# Properties predicted by machine learning

When FLaMgS2 [P4/nmm] is calculated with ML-r2SCAN+rVV10, the elastic constant C11 is 141 GPa.